ML estimates (not simulated directly).

Compound & Symmetry & Case & Theory & Remark & Result \\
\hline
Y2SiS & Cmcm & neutral Y vacancy, Y-rich & ML-r²SCAN & - & formation energy 2.32 eV \\
a-SiO2/a-HfO2 heterostructure with a ternary oxide interlayer of 50 cation% Li and 50 cation% P & - & - & ML-r²SCAN & a learned potential made the glass; this method failed a lab check; the HfO2 is largely crystalline & threshold shift -0.735 V \\